Calculated results with some random noise added

Q: What does approximate HSE give for the Sc-Ta pair (ScHf–TaHf) in ferroelectric orthorhombic hafnium(IV) oxide (remark: some electrons of Sc_Hf–Ta_Hf(-4) may be the host's own)?
A: The E_CBM - E(2-/4-) is 0.83 eV.

Task: estimate the approximate HSE result for the Zr-Zr pair (ZrIn–ZrIn) in bixbyite diindium trioxide [No. 206].
Answer: pair binding energy (positive = bound) for Zr_In• + Zr_In• -> (Zr_In–Zr_In)•• -0.24 eV

Q: What does approximate HSE give for Ag on Zn's site next to Li on Zn's site in wurtzite ZnO [P63mc] (remark: Li_Zn probably holds its hole too weakly here)?
A: The pair binding energy (positive = bound) for Fermi energy at the conduction band edge is -0.4 eV.

Task: estimate the approximate HSE result for C on N's site next to Mg on B's site in BN [F-43m].
Answer: pair binding energy (positive = bound) for neutral defects 1.68 eV

Task: estimate the approximate HSE result for Ga on Al's site next to a vacancy of Al in wurtzite AlN [P63mc] (remark: Ga_Al–v_Al can rearrange into a lower defect).
Answer: E(2-/3-) - E_VBM 2.77 eV

Task: estimate the approximate HSE result for the Be-S pair (BeIn–SP) in InP (indium monophosphide).
Answer: pair binding energy (positive = bound) for Fermi energy at mid-gap 0.19 eV

Q: What does approximate HSE give for the Ga-Ga pair (GaSi–GaSi) in zinc-blende Si₀.₅Ge₀.₅ (long-range-ordered alloy)?
A: The pair binding energy (positive = bound) for neutral defects is -0.23 eV.

Task: estimate the approximate HSE result for the C-Ge pair (CN–GeSi) in beta-trisilicon tetranitride.
Answer: pair binding energy (positive = bound) for Fermi energy at mid-gap 0.6 eV